Estimated by a model fitted to DFT

alpha-quartz GeO2 in P3121, Sc on Ge's site next to interstitial Cr
functional: ML-estimated HSE06
remark: shallow levels aren't counted
(2+/+) level relative to the valence band maximum: 0.39 eV

HfO2 in Pca21, Nb on Hf's site next to W on Hf's site
functional: estimated HSE06
remark: shallow levels aren't counted
(3-/4-) level's depth below the conduction band minimum: 0.84 eV